{"formula": "amorphous SiO2/HfO2 with an oxide layer of 50% Al and 50% V, at 10.9×10¹⁴ cations/cm²", "xc": "ML-r2SCAN meta-GGA", "remark": "a learned potential made the glass; this method failed a lab check; the HfO2 is largely crystalline", "ΔVt [V]": 0.029}
{"formula": "stack with a mixed oxide of vanadium (50%) and strontium (50%) between amorphous SiO2 and amorphous HfO2", "xc": "ML-r2SCAN meta-GGA", "remark": "a learned potential made the glass; this method failed a lab check; the HfO2 is largely crystalline", "ΔVt [V]": -0.637}
{"formula": "amorphous SiO2/HfO2 with an oxide layer of 75% Sc and 25% Sm", "xc": "ML-r2SCAN meta-GGA", "remark": "a learned potential made the glass; this method failed a lab check; the HfO2 is largely crystalline", "ΔVt [V]": -0.225}
{"formula": "stack with a mixed oxide of magnesium (50%) and zirconium (50%) between amorphous SiO2 and amorphous HfO2", "xc": "ML-r2SCAN meta-GGA", "remark": "a learned potential made the glass; this method failed a lab check; the HfO2 is largely crystalline", "ΔVt [V]": -0.186}